Values estimated by a neural network for known or invented materials (not first-principles results)

Task: estimate the ML-r2SCAN result for hexagonal Ba₅Cu₂Al₃Sn (P6̄m2, No. 187).
Answer: DOS at EF with SOC 0.419 per eV per atom

Q: What does ML-r2SCAN+SOC give for orthorhombic H₃PGe₃ (Pna2₁, No. 33)?
A: The magnitude of the conduction-band spin splitting is 0.9 meV.